Estimates, from a fitted model

Columns: ML-estimated band gap energy [electron volts]; ML-estimated incompressibility [gigapascals]; ML-estimated thermal conductivity [W m⁻¹ K⁻¹]; ML-estimated polycrystalline shear modulus [GPa]; ML-estimated heat of formation [eV/atom]
BaSi7P10: 1.32 56 3.6 37.3 -0.40
Ta2CaSr3O9: 4.61 130 2.3 73 -3.35
Hg3K4Sb2As8Se20: 1.62 22 0.48 11.1 -0.39
In0.09Ga0.91N: 2.94 190 34 106 -0.65
HgGaEu4CsSe9: 1.31 42 0.75 18.5 -1.53
CsCa0.95Cd0.05Br3: 6.31 17 0.60 9.2 -2.30
PbY0.04Sb0.96S2Br (I4/mmm): 1.74 31 0.56 15.5 -0.58
EuCd1.9Mg0.1P2 (P-3m1): 1.20 58 3.1 34.0 -0.77
KPH2OF6: 8.80 17 0.8 8.8 -2.47
MoAgRbO4: 3.39 35 0.9 10.2 -1.72
ordered Cs0.5Na1.5O: 3.03 38 1.8 17.5 -1.38
Cs0.6K0.4Pb2Br5: 3.47 14 0.30 7.6 -1.25
SbP3(PbO4)3: 4.02 52 1.2 27.2 -2.05
Cu1.93Zn0.196Cd0.784Si1.03Se4: 1.96 70 1.3 24.9 -0.49
PbBi0.2Sb1.8Te4: 0.23 39 0.9 20.0 -0.20
Ba0.08Sr1.92Sb2O7: 4.28 150 2.5 83 -2.43